Machine-learning estimates, not calculations

[estimated r2SCAN+rVV10] NbB(010) [Cmcm] on top of ZrSi2(021) [Cmcm]: ideal work of separation = 4.1 J/m2
[estimated r2SCAN+rVV10] Cr3Si(100) [Pm-3n] on top of BaSnO3(100) [Pm-3m] (remark: this method failed a lab check: work of separation): ideal work of separation = 2.5 J/m2